Estimates, from a fitted model

The tabulated ML-estimated band gap of Cr3Cu8S12Ge4Se6 is 1.23 eV.
The tabulated ML-estimated band gap of LaDy3Se6 is 1.19 eV.